Machine-learning estimates, not calculations

formula & space group & case & method & result \\
\hline
4H-silicon carbide & P6_3mc, hexagonal & complex of a C self-interstitial and F on the C site (C_i–F_C) & estimated HSE06 & binding energy of the complex (isolated defects minus complex) for neutral defects 4.99 eV \\
α-tin monoxide & - & complex of Te on the O site and Mg on the Sn site (Te_O–Mg_Sn) & estimated HSE06 & binding energy of the complex (isolated defects minus complex) for p-type limit, EF = Ev 0.42 eV \\
o-hafnium oxide & Pca2_1, orthorhombic & complex of a Hf vacancy defect and Lu on the Hf site (Vac_Hf–Lu_Hf) & surrogate HSE06 & binding energy of the complex (isolated defects minus complex) for EF = Ev + Eg/2 -0.48 eV \\
β-Ga2O3 & C2/m & Fe on Ga's site next to Ti on Ga's site & ML-HSE06 & binding energy of the complex (isolated defects minus complex) for Fe_Ga[0] + Ti_Ga[0] → (Fe_Ga–Ti_Ga)[0] 0.29 eV \\
ZB gallium arsenide & - & complex of Mg on the Ga site and La on the Ga site (Mg_Ga–La_Ga) & ML-estimated HSE06 & binding energy of the complex (isolated defects minus complex) for La_Ga[0] + Mg_Ga[−1] → (La_Ga–Mg_Ga)[−1] 0.02 eV \\
beta-Si3N4 & P63/m & C on Si's site next to Se on N's site & ML-HSE06 & binding energy of the complex (isolated defects minus complex) for C_Si[−2] + Se_N[−1] → (C_Si–Se_N)[−3] 3.08 eV \\
zinc blende ZnS & - & complex of the N interstitial and the F interstitial (N_i–F_i) & surrogate HSE06 & binding energy of the complex (isolated defects minus complex) for F_i[−1] + N_i[+1] → (F_i–N_i)[0] 1.39 eV \\
α-quartz silica & P3_221, trigonal & complex of P on the O site and B on the Si site (P_O–B_Si) & ML-predicted HSE06 & binding energy of the complex (isolated defects minus complex) for B_Si[+1] + P_O[+3] → (B_Si–P_O)[+4] 5.32 eV \\
bixbyite indium oxide & Ia-3, cubic & complex of Fe on the In site and Be on the In site (Fe_In–Be_In) & ML-HSE06 & binding energy of the complex (isolated defects minus complex) for neutral defects 0.31 eV \\
wurtzite zinc oxide & P6_3mc, hexagonal & complex of the N interstitial and Cd on the Zn site (N_i–Cd_Zn) & surrogate HSE06 & binding energy of the complex (isolated defects minus complex) for Cd_Zn[0] + N_i[0] → (Cd_Zn–N_i)[0] 0.19 eV \\
sapphire (alumina) & - & complex of C on the Al site and Ba on the Al site (C_Al–Ba_Al) & ML-predicted HSE06 & binding energy of the complex (isolated defects minus complex) for Ba_Al[−1] + C_Al[−3] + 2 e⁻ → (Ba_Al–C_Al)[−6] 1.52 eV \\
wurtzite aluminum nitride & - & complex of Zn on the Al site and Mn on the Al site (Zn_Al–Mn_Al) & ML-HSE06 & binding energy of the complex (isolated defects minus complex) for n-type limit, EF = Ec -0.53 eV \\